K₂MoSe₂S₂ (Pnma, No. 62), (101) face, from the bulk band edges by ML-r2SCAN+rVV10 => valence band maximum below the vacuum level 5.17 eV
MgTiSiO₅ (C2/c, No. 15), (100) face, from the bulk band edges by ML-HSE06 => valence band maximum below the vacuum level 8.44 eV
C₆H₉N₃S (P1̄, No. 2), (22̄1) face, from the bulk band edges by ML-HSE06 => valence band maximum below the vacuum level 5.96 eV
Mg₅SrO₆ (C2/m, No. 12), (311̄) face, from the bulk band edges by ML-r2SCAN => valence band maximum below the vacuum level 4.50 eV
BaCaSe₂ (R3̄m, No. 166), (011̄2) face, from the bulk band edges by ML-r2SCAN+rVV10 => valence band maximum below the vacuum level 4.55 eV
NdTaIn₈PtO₁₂ (P1, No. 1), (012̄) face, from the bulk band edges by ML-HSE06 (remark: 4f levels left out) => valence band maximum below the vacuum level 5.44 eV
DyMoO₄F (P2₁/c, No. 14), (101) face, from the bulk band edges by ML-r2SCAN (remark: 4f levels left out) => valence band maximum below the vacuum level 8.29 eV
PbP₂S₆ (Fdd2, No. 43), (101) face, from the bulk band edges by ML-r2SCAN => valence band maximum below the vacuum level 6.36 eV
PbFCl (Pnma, No. 62), (101) face, from the bulk band edges by ML-HSE06 => valence band maximum below the vacuum level 7.72 eV
Y₂Mn₂Te₅ (P4̄m2, No. 115), (001) face, from the bulk band edges by ML-HSE06 => valence band maximum below the vacuum level 6.10 eV
Te₂SeO₇ (Pmn2₁, No. 31), (102) face, from the bulk band edges by ML-HSE06 => valence band maximum below the vacuum level 8.17 eV
Ba₂Na₂CoO₂Se₂ (I4/mmm, No. 139), (103) face, from the bulk band edges by ML-r2SCAN => valence band maximum below the vacuum level 3.42 eV
LaY3S6 (P21/m), (001) surface, from the bulk band edges by ML-HSE06 => valence band maximum below the vacuum level 5.47 eV
TeO₂(OH)₂ (Cmce, No. 64), (001) face, from the bulk band edges by ML-r2SCAN+rVV10 => valence band maximum below the vacuum level 8.12 eV
Cd₃Cr₂O₆ (I4/mmm, No. 139), (001) face, from the bulk band edges by ML-HSE06 => valence band maximum below the vacuum level 5.03 eV
BaV₂(Rb₂O₇)₂ (P1̄, No. 2), (001) face, from the bulk band edges by ML-HSE06 => valence band maximum below the vacuum level 5.44 eV